tetragonal VRhGa [P4/nmm, no. 129]
functional: ML-DFT-r2SCAN
smallest eigenvalue of the unscreened plasma frequency tensor: 2.13 eV

hexagonal Ca3PdAg2In3 [P-62m, no. 189]
functional: ML-DFT-r2SCAN
smallest eigenvalue of the unscreened plasma frequency tensor: 4.29 eV